Estimated by a model fitted to DFT

{"compound": "zircon-type HfSiO₄", "space_group": "I4₁/amd", "system": "Lu hopping between interstitial positions, 3+ charge state", "method": "ML-r2SCAN", "migration barrier [eV]": 1.31}
{"compound": "InP", "space_group": "F-43m", "system": "Ru migration by the interstitial mechanism, zinc-blende, charge +2", "method": "ML-estimated HSE06", "migration barrier [eV]": 1.46}
{"compound": "diamond-cubic Ge", "space_group": "Fd3̄m", "system": "vacancy-mediated Cu diffusion on the Ge sublattice, 2- charge state", "method": "ML-predicted r2SCAN", "migration barrier [eV]": 0.81}
{"compound": "zinc-blende CdTe", "space_group": "F4̄3m", "system": "Ge hopping between interstitial positions, 1+ charge state", "method": "ML-r2SCAN", "migration barrier [eV]": 0.53}
{"compound": "rutile TiO₂", "space_group": "P4₂/mnm", "system": "vacancy-mediated Zn diffusion on the Ti sublattice, 6- charge state", "method": "estimated HSE06", "migration barrier [eV]": 1.52}
{"compound": "monoclinic ZrO₂", "space_group": "P2₁/c", "system": "vacancy-mediated Be diffusion on the Zr sublattice, 6- charge state", "method": "ML-predicted r2SCAN", "migration barrier [eV]": 1.85}
{"compound": "3C-SiC", "space_group": "F4̄3m", "system": "vacancy-mediated Mo diffusion on the Si sublattice, 2- charge state", "method": "ML-predicted HSE06", "migration barrier [eV]": 4.16}
{"compound": "polar orthorhombic HfO₂", "space_group": "Pca2₁", "system": "Fe hopping between interstitial positions, 3+ charge state", "method": "ML-r2SCAN", "migration barrier [eV]": 2.84}
{"compound": "zinc-blende ZnSe", "space_group": "F4̄3m", "system": "Cr hopping between interstitial positions, neutral charge state", "method": "ML-HSE06", "migration barrier [eV]": 0.58}
{"compound": "α-quartz GeO₂", "space_group": "P3₁21", "system": "N hopping between interstitial positions, 1+ charge state", "method": "ML-predicted r2SCAN", "migration barrier [eV]": 1.44}
{"compound": "zinc-blende GaAs", "space_group": "F4̄3m", "system": "Lu hopping between interstitial positions, 1+ charge state", "method": "surrogate HSE06", "migration barrier [eV]": 1.46}
{"compound": "bixbyite Sc₂O₃", "space_group": "Ia3̄", "system": "Y hopping between interstitial positions, 3+ charge state", "method": "ML-estimated HSE06", "migration barrier [eV]": 2.06}
{"compound": "θ-Al₂O₃", "space_group": "C2/m", "system": "vacancy-mediated I diffusion on the O sublattice, 1+ charge state", "method": "estimated HSE06", "migration barrier [eV]": 4.28}
{"compound": "zinc-blende BN", "space_group": "F4̄3m", "system": "vacancy-mediated Ge diffusion on the B sublattice, 2- charge state", "method": "ML-predicted r2SCAN", "migration barrier [eV]": 3.56}
{"compound": "wurtzite GaN", "space_group": "P6₃mc", "system": "O hopping between interstitial positions, 2+ charge state", "method": "surrogate r2SCAN", "migration barrier [eV]": 1.93}
{"compound": "zinc-blende AlAs", "space_group": "F4̄3m", "system": "vacancy-mediated N diffusion on the As sublattice, 2- charge state", "method": "estimated HSE06", "migration barrier [eV]": 2.92}
{"compound": "fcc Au", "space_group": "Fm3̄m", "system": "vacancy-mediated vanadium diffusion on the Au sublattice", "method": "ML-predicted r2SCAN", "migration barrier [eV]": 0.71}
{"compound": "SnO", "space_group": "P4/nmm", "system": "Br migration by the interstitial mechanism, tetragonal, charge -1", "method": "surrogate r2SCAN", "migration barrier [eV]": 0.23}
{"compound": "wurtzite BeO", "space_group": "P6₃mc", "system": "vacancy-mediated W diffusion on the Be sublattice, 2+ charge state", "method": "estimated HSE06", "migration barrier [eV]": 2.98}
{"compound": "orthorhombic Si₂N₂O", "space_group": "Cmc2₁", "system": "B hopping between interstitial positions, neutral charge state", "method": "ML-predicted HSE06", "migration barrier [eV]": 1.81}
{"compound": "fluorite-type CaF₂", "space_group": "Fm3̄m", "system": "vacancy-mediated Cl diffusion on the F sublattice, 1+ charge state", "method": "ML-predicted r2SCAN", "migration barrier [eV]": 1.63}
{"compound": "rhombohedral YOF", "space_group": "R3̄m", "system": "W hopping between interstitial positions, 1+ charge state", "method": "ML-estimated r2SCAN", "migration barrier [eV]": 1.88}
{"compound": "zinc-blende ZnS", "space_group": "F4̄3m", "system": "As hopping between interstitial positions, 1+ charge state", "method": "surrogate r2SCAN", "migration barrier [eV]": 0.77}
{"compound": "diamond-cubic Si", "space_group": "Fd3̄m", "system": "Ta hopping between interstitial positions, 2+ charge state", "method": "estimated r2SCAN", "migration barrier [eV]": 2.35}